Q: What does ML-HSE give for the (110) surface of SrTe3 [P-421m] (from the bulk band edges)?
A: The ionisation energy is 4.20 eV.